{"compound": "CoVO4", "space_group": "I41md", "method": "ML-r2SCAN+U shifted to the HSE06 gap", "refractive index at 589 nm (across c)": 3.69}
{"compound": "Cs₂Li₂SnGe₂I₂Cl₁₀", "space_group": "R3", "method": "ML-r2SCAN+rVV10 shifted to the HSE06 gap", "refractive index at 589 nm (across c)": 2.10}
{"compound": "MgBeAsH", "space_group": "R3̄m", "method": "ML-r2SCAN shifted to the HSE06 gap", "refractive index at 589 nm (across c)": 2.94}
{"compound": "HoAgS₂", "space_group": "P4₃2₁2", "method": "ML-r2SCAN shifted to the HSE06 gap", "refractive index at 589 nm (across c)": 2.67}
{"compound": "KRbNa₄La₂Br₁₂", "space_group": "R3", "method": "ML-r2SCAN+rVV10 shifted to the HSE06 gap", "refractive index at 589 nm (across c)": 1.72}
{"compound": "CaPtSeO6", "space_group": "P312", "method": "ML-r2SCAN shifted to the HSE06 gap", "refractive index at 589 nm (across c)": 2.24}
{"compound": "Cs₂SnHfS₄", "space_group": "I4̄2m", "method": "ML-r2SCAN shifted to the HSE06 gap", "refractive index at 589 nm (across c)": 2.41}
{"compound": "K₄MgSiP₃", "space_group": "R3", "method": "ML-r2SCAN+rVV10 shifted to the HSE06 gap", "refractive index at 589 nm (across c)": 2.80}
{"compound": "TiVO₃", "space_group": "R3̄", "method": "ML-r2SCAN+U shifted to the HSE06 gap", "refractive index at 589 nm (across c)": 3.61}
{"compound": "CsRbMg₂As₂", "space_group": "P4mm", "method": "ML-r2SCAN+rVV10 shifted to the HSE06 gap", "refractive index at 589 nm (across c)": 2.92}
{"compound": "Cs₃Y₂I₉", "space_group": "P6₃/mmc", "method": "ML-r2SCAN+rVV10 shifted to the HSE06 gap", "refractive index at 589 nm (across c)": 2.01}
{"compound": "BaNi2S3", "space_group": "P41212", "method": "ML-r2SCAN shifted to the HSE06 gap", "refractive index at 589 nm (across c)": 2.83}
{"compound": "RbReF₈", "space_group": "P4/nmm", "method": "ML-r2SCAN shifted to the HSE06 gap", "refractive index at 589 nm (across c)": 1.70}
{"compound": "Cs3Ca2I2F5", "space_group": "I4/mmm", "method": "ML-r2SCAN shifted to the HSE06 gap", "refractive index at 589 nm (across c)": 1.70}
{"compound": "AgBaAuF₆", "space_group": "P3̄1c", "method": "ML-r2SCAN shifted to the HSE06 gap", "refractive index at 589 nm (across c)": 1.61}
{"compound": "In₂YAs₃", "space_group": "I4̄m2", "method": "ML-r2SCAN+rVV10 shifted to the HSE06 gap", "refractive index at 589 nm (across c)": 4.11}
{"compound": "Y6CdSi2S14", "space_group": "P3", "method": "ML-r2SCAN shifted to the HSE06 gap", "refractive index at 589 nm (across c)": 2.68}
{"compound": "MgHfTeO6", "space_group": "P-31c", "method": "ML-r2SCAN+U shifted to the HSE06 gap", "refractive index at 589 nm (across c)": 1.98}
{"compound": "RbTlCa₂S₄", "space_group": "P6̄m2", "method": "ML-r2SCAN shifted to the HSE06 gap", "refractive index at 589 nm (across c)": 2.47}
{"compound": "Cu₂ScSiS₄", "space_group": "I4̄2m", "method": "ML-r2SCAN shifted to the HSE06 gap", "refractive index at 589 nm (across c)": 2.99}
{"compound": "CaYClO₆", "space_group": "P3̄1c", "method": "ML-r2SCAN shifted to the HSE06 gap", "refractive index at 589 nm (across c)": 1.81}
{"compound": "Eu₂Zn₂GeO₇", "space_group": "I4₁/amd", "method": "ML-r2SCAN shifted to the HSE06 gap", "refractive index at 589 nm (across c)": 2.02}
{"compound": "Cs₂CaSnO₄", "space_group": "I4̄", "method": "ML-r2SCAN shifted to the HSE06 gap", "refractive index at 589 nm (across c)": 1.79}
{"compound": "EuBi2S4Cl", "space_group": "P4/mmm", "method": "ML-r2SCAN shifted to the HSE06 gap", "refractive index at 589 nm (across c)": 3.20}
{"compound": "Rb₃SeS₂", "space_group": "P6̄2m", "method": "ML-r2SCAN shifted to the HSE06 gap + spin-orbit coupling", "refractive index at 589 nm (across c)": 1.71}
{"compound": "Rb2Pt(IO3)6", "space_group": "I-4", "method": "ML-r2SCAN shifted to the HSE06 gap", "refractive index at 589 nm (across c)": 2.07}
{"compound": "NaKCa2Cl6", "space_group": "R3", "method": "ML-r2SCAN+rVV10 shifted to the HSE06 gap", "refractive index at 589 nm (across c)": 1.63}
{"compound": "NaCdP", "space_group": "P6₃/mmc", "method": "ML-r2SCAN shifted to the HSE06 gap", "refractive index at 589 nm (across c)": 3.33}
{"compound": "MgAl₂Se₂S₂", "space_group": "R3̄m", "method": "ML-r2SCAN+rVV10 shifted to the HSE06 gap", "refractive index at 589 nm (across c)": 2.29}
{"compound": "Th₂N₂ClF", "space_group": "R3̄m", "method": "ML-r2SCAN+rVV10 shifted to the HSE06 gap", "refractive index at 589 nm (across c)": 2.38}
{"compound": "Rb₃BiAs₃ClO₉", "space_group": "P3̄m1", "method": "ML-r2SCAN shifted to the HSE06 gap", "refractive index at 589 nm (across c)": 1.79}
{"compound": "Lu₄Al₃FeO₁₂", "space_group": "P6₃/mmc", "method": "ML-r2SCAN shifted to the HSE06 gap", "refractive index at 589 nm (across c)": 1.94}